Neural-network predictions

Task: estimate the ML-hybrid DFT (HSE06) result for the point defect V_{Se} in Al1 H1 Se2 in Pca2₁ (remark: further charges may be stable).
Answer: transition level above valence band (0/-1) 2.86 eV

Q: What does ML-r2SCAN+rVV10 with HSE06 band edges give for the point defect V_{S} in Rb8 S1 Sb2 in Immm (remark: further charges may be stable)?
A: The transition level above valence band (0/-1) is 1.51 eV.

Q: What does ML-r2SCAN with HSE06 band edges give for Se on K's site in KIn3Al4Se8 in P1 (remark: further charges may be stable)?
A: The transition level above valence band (0/-1) is 0.40 eV.

Q: What does ML-r2SCAN with HSE06 band edges give for N on Te's site in BaGeTeO6 in P-6c2 (remark: further charges may be stable)?
A: The transition level above valence band (0/-1) is 2.46 eV.

Task: estimate the ML-r2SCAN with HSE06 band edges result for the point defect Mg_{Al} in Ag2 Al2 Se1 Te3 in C2 (remark: further charges may be stable).
Answer: transition level above valence band (0/-1) 0.06 eV

Task: estimate the ML-r2SCAN with HSE06 band edges result for the point defect Y_{Si} in orthorhombic Ru₂Si₃ (remark: further charges may be stable).
Answer: transition level above valence band (0/-1) 0.08 eV

Q: What does ML-r2SCAN with HSE06 band edges give for Ca vacancy in CaF2 in Fm-3m (remark: further charges may be stable)?
A: The transition level above valence band (0/-1) is 1.84 eV.

Task: estimate the ML-hybrid DFT (HSE06) result for the point defect V_{Ir} in Ir1 O9 P3 in P2₁/m (remark: further charges may be stable).
Answer: transition level above valence band (0/-1) 1.03 eV